ML estimates for materials that may not exist (not first-principles results)

Mo$_5$Si in P4/nmm, tetragonal; ML-DFT-r2SCAN; G: 127 GPa
amorphous 72.6TiO$_2$·17.2Ta$_2$O$_5$·10.2Al$_2$O$_3$; ML-DFT-r2SCAN (remark: a learned potential made the glass); ε$_s$: 22